Task: estimate the ML-HSE result for BiTiTaO6 in P312 (remark: without LO-TO splitting).
Answer: top optical phonon 757 cm⁻¹

Q: What does ML-r²SCAN give for LiAsO2(MoO3) in P212121 (remark: without LO-TO splitting)?
A: The top optical phonon is 984 cm⁻¹.

Q: What does ML-r²SCAN give for CaY2TiO6 in R3 (remark: without LO-TO splitting)?
A: The top optical phonon is 659 cm⁻¹.

Task: estimate the ML-r²SCAN result for Mg3Pt6Ga2Bi in I4/mmm (remark: without LO-TO splitting).
Answer: top optical phonon 266 cm⁻¹

Task: estimate the ML-r2SCAN+U result for Ba4ThMn3Se12 in R-3m (remark: without LO-TO splitting).
Answer: top optical phonon 276 cm⁻¹

Task: estimate the ML-r²SCAN result for AuCu9Si4 in I4/mcm (remark: without LO-TO splitting).
Answer: top optical phonon 391 cm⁻¹

Q: What does ML-r2SCAN+rVV10 give for Gd3InO6 in R-3 (remark: without LO-TO splitting)?
A: The top optical phonon is 596 cm⁻¹.

Q: What does ML-r2SCAN+U give for Cs2NaCdF6 in R-3m (remark: without LO-TO splitting)?
A: The top optical phonon is 436 cm⁻¹.

Task: estimate the ML-r2SCAN+rVV10 result for K2PbSiS4 in Fddd (remark: without LO-TO splitting).
Answer: top optical phonon 531 cm⁻¹

Q: What does ML-r²SCAN give for Ag2CaV4O12 in P4/nbm (remark: without LO-TO splitting)?
A: The top optical phonon is 953 cm⁻¹.

Q: What does ML-r²SCAN give for Zn(NH2)F in Pmm2 (remark: without LO-TO splitting)?
A: The top optical phonon is 3636 cm⁻¹.

Q: What does ML-r²SCAN give for LiCaCd2Rh5Au5 in P4/mmm (remark: without LO-TO splitting)?
A: The top optical phonon is 271 cm⁻¹.

Task: estimate the ML-r²SCAN result for GaAlSnO5 in Amm2 (remark: without LO-TO splitting).
Answer: top optical phonon 831 cm⁻¹

Q: What does ML-r²SCAN give for Sr2AuLuO4 in P4/mmm (remark: without LO-TO splitting)?
A: The top optical phonon is 671 cm⁻¹.

Q: What does ML-r²SCAN give for Mn2Sn2S6 in P21/c (remark: without LO-TO splitting)?
A: The top optical phonon is 365 cm⁻¹.

Q: What does ML-r2SCAN+U give for NiSiO4 in P21 (remark: without LO-TO splitting)?
A: The top optical phonon is 1096 cm⁻¹.

Q: What does ML-r2SCAN+rVV10 give for Be2As5H8C6N4F9 in P-1 (remark: without LO-TO splitting)?
A: The top optical phonon is 3291 cm⁻¹.

Q: What does ML-r²SCAN give for La2Cd3Ag3P17 in F-43m (remark: without LO-TO splitting)?
A: The top optical phonon is 480 cm⁻¹.

Q: What does ML-r²SCAN give for La2O3 in P-421c (remark: without LO-TO splitting)?
A: The top optical phonon is 519 cm⁻¹.

Task: estimate the ML-r²SCAN result for ScAl9P10 in P3m1 (remark: without LO-TO splitting).
Answer: top optical phonon 480 cm⁻¹

Q: What does ML-r²SCAN give for MnCaCoN2 in Cc (remark: without LO-TO splitting)?
A: The top optical phonon is 688 cm⁻¹.

Task: estimate the ML-r²SCAN result for ErRbW2O8 in C2/m (remark: without LO-TO splitting).
Answer: top optical phonon 947 cm⁻¹

Q: What does ML-r2SCAN+U give for Fr2KNiF6 in I4/mmm (remark: without LO-TO splitting)?
A: The top optical phonon is 575 cm⁻¹.

Task: estimate the ML-PBE0 result for Ca3Hf2O7 in Cc (remark: without LO-TO splitting).
Answer: top optical phonon 778 cm⁻¹